Rough figures, taken from calculations and perturbed at random

rocksalt TaC, vacancy-mediated Cr diffusion on the Ta sublattice / approximate r²SCAN (remark: The lowest form has the vacancy as far from the guest as the definition allows, so they may repel, and be kept together only by the definition) / three-dimensional migration energy 4.94 eV
AlAs, vacancy-mediated Si diffusion on the Al sublattice, -2 charge state / approximate HSE / three-dimensional migration energy 2.55 eV
C54 TiSi$_{2}$, vacancy-mediated Ni diffusion on the Ti sublattice / approximate r²SCAN / migration energy barrier along the [1 1 0] direction 4.38 eV
anatase TiO$_{2}$, As hopping between interstitial positions, +5 charge state / approximate r²SCAN / three-dimensional migration energy 1.75 eV
rutile SnO$_{2}$, Ga hopping between interstitial positions, +3 charge state / approximate r²SCAN / migration energy barrier along the [0 0 1] direction 0.17 eV
ZrO2 [P21/c], Ta migration by the interstitial mechanism, monoclinic, charge +2, unpaired electrons: 1 / approximate r²SCAN / migration energy barrier along the [1 0 1] direction 2.84 eV
La2O3 [P-3m1], Ga migration by the vacancy mechanism, hexagonal, on La's site, paired with a vacancy of La, charge -3 / approximate r²SCAN / E$_{mig}$ within the (0 0 1) plane 1.87 eV
ZnTe, H hopping between interstitial positions, -1 charge state / approximate r²SCAN / three-dimensional migration energy 0.75 eV